{"compound": "Sr2RhHfO6", "space_group": "P21/c", "system": "(1 0 -1) facet", "method": "ML-r2SCAN meta-GGA", "energy of oxygen adsorption with the regularized-restored SCAN (r²SCAN) functional [eV]": 1.49}
{"compound": "Sb2SiSe5", "space_group": "P21/m", "system": "(0 0 1) facet", "method": "an ML model of the study of adsorption in HSE06 (starting from r2SCAN+rVV10's structures)", "ΔE_ads(CO) at the HSE06 level [eV]": -0.03}
{"compound": "GeGa2O2Se2", "space_group": "Cccm", "system": "(331) surface", "method": "ML-RPBE", "DFT (RPBE) adsorption energy for C* [eV]": 4.37}
{"compound": "HfSiN2", "space_group": "P4/mmm", "system": "(1 1 0) facet", "method": "ML-BEEF-vdW, on RPBE's structures", "ΔE_ads of S* (DFT, BEEF-vdW) [eV]": -1.69}